Estimated by a model fitted to DFT

B on Si's site next to F on C's site in 3C-SiC (F-43m) was studied in ML-HSE06 (remark: shallow levels aren't counted), where its E(1+/2+) - E$_{VBM}$ equals 1.65 eV.